ML estimates for materials that may not exist (not simulated directly)

monoclinic La<sub>2</sub>SeO<sub>10</sub>Mo<sub>2</sub> in C2/c by ML-r²SCAN => effective mass of a hole (m*<sub>h</sub>) 7.7 m_0
SnO<sub>2</sub>(100) with a Zn(0001) overlayer by ML-r²SCAN+rVV10 with HSE06 band edges => φ<sub>Bn</sub> -0.60 eV